ML-DFT (r2SCAN) gives N solute in Ti at 550 K an intergranular segregation free energy of -0.1 eV.
ML-DFT (r2SCAN) predicts that Tc solute in Al at 400 K has an intergranular segregation free energy of -0.3 eV.
ML-DFT (r2SCAN) predicts that B solute in W at 850 K has an intergranular segregation free energy of -3.4 eV.
ML-DFT (r2SCAN) predicts that Se solute in Rh at 550 K has an intergranular segregation free energy of -1.1 eV.